Neural-network predictions for real and hypothetical materials (not simulated directly):

With ML-r²SCAN+rVV10, we obtain for Nb (110) on top of TaN-ended TaN (11−21) (ε-TaN type) (remark: this method failed a lab check) a work of separation of 3.8 J/m².
Calculations on the (010) surface of Zr<sub>7</sub>ScN<sub>8</sub> (space group No. 12) with ML-r²SCAN yield a surface energy of 1.7 J/m².
Calculations on PdAg<sub>2</sub>F<sub>5</sub> (space group No. 71) with ML-HSE yield a predicted band gap of 1.8 eV.
With ML-r²SCAN, we obtain for amorphous La51Si42Ta7 oxynitride with 40% N (remark: a learned potential made the glass) a predicted gap with tail states of 3.0 eV.
Calculations on Sn<sub>3</sub>Pt<sub>4</sub>Th<sub>6</sub> (space group No. 187) with ML-HSE yield a predicted band gap of 0.0 eV.
With ML-r²SCAN, we obtain for Pd<sub>7</sub>Hg<sub>3</sub>Ni<sub>8</sub>Al<sub>7</sub>Sr<sub>3</sub> (space group No. 12) a formation energy of -0.5 eV per atom.
Calculations on Sb (0001) on top of ZrO<sub>2</sub> (101) (tetragonal zirconia type) with ML-r²SCAN+rVV10 with HSE06 band edges yield an electron barrier of 1.9 eV.
Calculations on 51.5Ta<sub>2</sub>O<sub>5</sub>·24.2SiO<sub>2</sub>·24.2HfO<sub>2</sub> glass with ML-r²SCAN with HSE06's shift (remark: a learned potential made the glass; this method failed a lab check) yield a predicted Tauc gap of 4.8 eV.
With ML-HSE, we obtain for CaSnO3 (space group R-3) a predicted band gap of 4.8 eV.
Calculations on Si<sub>16</sub>MgH<sub>14</sub>N (space group No. 5) with ML-r²SCAN yield a mean lattice thermal conductivity with one isotope of each element at 300 K by the Boltzmann equation in r2SCAN of 2.4 W/(m K).
With ML-r²SCAN, we obtain for Si<sub>50</sub>C<sub>23</sub>N<sub>27</sub> glass (density 2.433 g/cm³) (remark: a learned potential made the glass) a static dielectric constant of 10.
Calculations on TaIr on InP(110) with ML-r²SCAN yield an interface energy of 1.0 J/m².
With ML-rev-vdW-DF2, we obtain for the (0001) surface of Sc<sub>2</sub>Ga<sub>2</sub>Te<sub>5</sub> (space group No. 164) a work function of 5.0 eV.
With ML-RPBE, we obtain for the (210) surface of ZrCoP (space group Pnma) an adsorption energy of C by RPBE of 2.3 eV.
Calculations on the (10-10) surface of W<sub>3</sub>TiFe<sub>2</sub> (space group No. 194) with ML-r²SCAN yield a surface energy of 2.9 J/m².
With ML-r²SCAN+rVV10, we obtain for Th2Cd5Se3S6 (space group R3m) a mean linear thermal expansion at 300 K of 4 ppm/K.